Estimated by a model fitted to DFT

film of P2₁2₁2 Pd₇Se₄(010) on P2/c ScNbO₄(010) by ML-predicted r²SCAN+rVV10 (remark: this method failed a lab check: work of separation) => W_sep 0.76 J m-2
film of I4/mmm Pt₂Si(101) on Fm-3m Ac(111) by ML-predicted r²SCAN+rVV10 => W_sep 3.44 J m-2
film of P6₃/mmc Os(10-10) on P-4m2 InGaAs₂(001) [zincblende (100)] by ML-predicted r²SCAN+rVV10 (remark: this method failed a lab check: work of separation) => W_sep 2.83 J m-2
Fm-3m CoSi2(110) on P63/mmc Na3Sb(0001) by ML-predicted r²SCAN+rVV10 (remark: this method failed a lab check: work of separation) => W_sep 0.82 J m-2
P4/mmm CoPt(001) on C2/c Bi2Ti4O11(201) by ML-predicted r²SCAN+rVV10 (remark: this method failed a lab check: work of separation) => W_sep 1.92 J m-2
film of P-31c Ti₆O(10-10) on R-3c Al₂O₃(01-12) by ML-predicted r²SCAN+rVV10 (remark: this method failed a lab check: work of separation) => W_sep 3.06 J m-2
BaO-terminated BaSnO₃(001) (cubic perovskite type) with a Sc(0001) overlayer by ML-predicted r²SCAN+rVV10 (remark: this method failed a lab check: a work of adhesion's change between two substrates) => W_sep 1.5 J m-2
film of Pnma GdScO₃(110) on Fdd2 PtF₄(010) by ML-predicted r²SCAN+rVV10 => W_sep 2.77 J m-2
I4/m Zr5Te4(100) on Pnma Cr3C(011) by ML-predicted r²SCAN+rVV10 => W_sep 2.12 J m-2
ZrSi₂(001) (C49 type) with a TiN(001) overlayer by ML-predicted r²SCAN+rVV10 (remark: this method has passed no lab check, and failed one on pairs that react) => W_sep 1.79 J m-2
YTaO₄(−111) (M′-fergusonite type) with a CoAl(110) overlayer by ML-predicted r²SCAN+rVV10 (remark: this method failed a lab check: a work of adhesion's change between two substrates) => W_sep 0.85 J m-2
BeO(11−20) (wurtzite type) with a Sr(111) overlayer by ML-predicted r²SCAN+rVV10 (remark: this method failed a lab check: a work of adhesion's change between two substrates) => W_sep 0.45 J m-2